Learned estimates of DFT results for known or invented materials (not simulated directly):

With ML-r²SCAN+rVV10 with HSE06 band edges, we obtain for I41md NbAs(101) on 4H SiC(10-10) (remark: this method failed a lab check) an electron barrier of 1.47 eV. Calculations on the LuS (100) [Fm-3m]/GeTe (111) [Fm-3m] contact with ML-r²SCAN+rVV10 with HSE06 band edges (remark: this method failed a lab check) yield an electron barrier of -0.01 eV. Calculations on the Ni3N (10-11) [P6322]/Ag2SO4 (001) [Fddd] contact with ML-r²SCAN+rVV10 with HSE06 band edges (remark: this method failed a lab check) yield an electron barrier of 1.30 eV. Calculations on the NbN (100) [Fm-3m]/InF3 (10-14) [R-3c] contact with ML-r²SCAN+rVV10 with HSE06 band edges (remark: this method failed a lab check) yield an electron barrier of 0.46 eV. With ML-r²SCAN+rVV10 with HSE06 band edges, we obtain for the Ta5B6 (010) [Cmmm]/CaBr2 (110) [Pnnm] contact (remark: this method failed a lab check) an electron barrier of 2.47 eV. With ML-r²SCAN+rVV10 with HSE06 band edges, we obtain for the Ti2O (01-11) [P-3m1]/SrAl4O7 (100) [C2/c] contact (remark: this method failed a lab check) an electron barrier of 0.82 eV. Calculations on the Sn (100) [I41/amd]/ZnPtF6 (01-12) [R-3] contact with ML-r²SCAN+rVV10 with HSE06 band edges (remark: this method failed a lab check) yield an electron barrier of 0.87 eV. With ML-r²SCAN+rVV10 with HSE06 band edges, we obtain for the ErMg (110) [Pm-3m]/Ga2Se3 (010) [Cc] contact (remark: this method failed a lab check; 4f levels left out) an electron barrier of 0.57 eV. Calculations on the Al (100) [Fm-3m]/Bi2TeO5 (100) [Aem2] contact with ML-r²SCAN+rVV10 with HSE06 band edges (remark: this method failed a lab check) yield an electron barrier of 0.45 eV. With ML-r²SCAN+rVV10 with HSE06 band edges, we obtain for the Zr2Si (101) [I4/mcm]/ZnTe (110) [F-43m] contact (remark: this method failed a lab check) an electron barrier of 0.99 eV. With ML-r²SCAN+rVV10 with HSE06 band edges, we obtain for the Ti5Si4 (100) [P41212]/YPO4 (110) [I41/amd] contact (remark: this method failed a lab check) an electron barrier of 2.54 eV. With ML-r²SCAN+rVV10 with HSE06 band edges, we obtain for the Nb3Sn (110) [Pm-3n]/La2SiO5 (100) [P21/c] contact (remark: this method failed a lab check) an electron barrier of 1.65 eV. With ML-r²SCAN+rVV10 with HSE06 band edges, we obtain for the LiGa (110) [Fd-3m]/ZrO2 (110) [P21/c] contact (remark: this method failed a lab check) an electron barrier of 1.15 eV. With ML-r²SCAN+rVV10 with HSE06 band edges, we obtain for I4/mmm Gd2BiO2(001) on I4/mmm CsAuCl3(112) (remark: this method failed a lab check; 4f levels left out) an electron barrier of -0.13 eV. With ML-r²SCAN+rVV10 with HSE06 band edges, we obtain for the W (110) [Pm-3n]/SrMg2Bi2 (10-11) [P-3m1] contact (remark: this method failed a lab check) an electron barrier of 0.43 eV. Calculations on P-3m1 Sb2Te(0001) on Ia-3 Gd2O3(110) with ML-r²SCAN+rVV10 with HSE06 band edges (remark: this method failed a lab check; 4f levels left out) yield an electron barrier of 2.83 eV. Calculations on the Ti (0001) [P63/mmc]/HfS2 (0001) [P-3m1] contact with ML-r²SCAN+rVV10 with HSE06 band edges (remark: this method failed a lab check) yield an electron barrier of 0.23 eV. With ML-r²SCAN+rVV10 with HSE06 band edges, we obtain for the NbAs (001) [I41md]/MoSe2 (0001) [P63/mmc] contact (remark: this method failed a lab check) an electron barrier of 0.56 eV. With ML-r²SCAN+rVV10 with HSE06 band edges, we obtain for Cmcm ZrSi2(001) on Fm-3m BaF2(111) (remark: this method failed a lab check) an electron barrier of 2.64 eV. Calculations on Fm-3m Au(110) on Pnma SrTa2O6(101) with ML-r²SCAN+rVV10 with HSE06 band edges (remark: this method failed a lab check) yield an electron barrier of 1.96 eV. Calculations on the TiO (001) [C2/m]/HfO2 (10-1) [P21/c] contact with ML-r²SCAN+rVV10 with HSE06 band edges (remark: this method failed a lab check) yield an electron barrier of 1.11 eV. Calculations on the LiPb (01-12) [R-3m]/MgO (100) [Fm-3m] contact with ML-r²SCAN+rVV10 with HSE06 band edges (remark: this method failed a lab check) yield an electron barrier of 2.96 eV. With ML-r²SCAN+rVV10 with HSE06 band edges, we obtain for the NiSb2 (101) [Pnnm]/Si2N2O (110) [Cmc21] contact (remark: this method failed a lab check) an electron barrier of 4.40 eV. With ML-r²SCAN+rVV10 with HSE06 band edges, we obtain for Cmcm LaRh(001) on F-43m TiCoSb(110) (remark: this method failed a lab check) an electron barrier of 0.66 eV.